Predictions of a model fitted to DFT for materials that may not exist (not simulated directly).

With ML-r2SCAN, we obtain for CdSeO4·H2O (space group P21/c) a hole mass of 4.2 m_e.
With ML-r2SCAN+rVV10, we obtain for Be₄WN₄(11-20) (space group P3m1) a surface energy of 2.74 J/m².